Task: estimate the ML-HSE06 result for O on F's site in La4Sb3F3 in R-3m (remark: further charges may be stable).
Answer: E(+/0) - E_VBM 0.09 eV

Q: What does ML-r2SCAN with HSE06 band edges give for O on Zn's site in AgZn2BO4 in Pmn21 (remark: further charges may be stable)?
A: The E(+/0) - E_VBM is 0.74 eV.